These calculated values have been blurred a little, so none is exact.

Estimated binding energy (> 0 is attractive) for (C_B–H_i)^2- from C_B^- + H_i^- for C on B's site next to interstitial H in BN (F-43m) (approximate r2SCAN meta-GGA): about 2.1 eV.
In the case of Ru_i diffusion in Al2O3 (C2/m, #12, θ-phase, 1+ charge state, unpaired electrons: 1), the upper bound to the energy barrier for 2D migration in the (2 0 -1) plane from approximate r2SCAN meta-GGA is about 1.58 eV.
The approximate PBE0 trap level E_t − E_v (2-/-) for the (Y_Ca + Y_Ca) complex in α-CaF2 (remark: the host may rearrange around Y_Ca–Y_Ca(-1); the host may rearrange around Y_Ca–Y_Ca(-2)) is 9.7 eV.
With the approximate LDA (Quantum ESPRESSO, on a learned potential's structure) functional, the ΔE_seg per defect for a (10-13) grain boundary in Ru with S in hole 1 and S for its roomy atom works out to about -1.45 eV.
The approximate HSE06 hybrid DFT value of the impurity energy at the interface relative to the Si interior for thallium substituted for germanium or silicon at the interface of Si0.75Ge0.25 grown on Si(110) (sheet concentration of 1.19×10¹⁴ atoms/cm²) (remark: the alloy is an ordered stand-in) is about -0.1 eV.
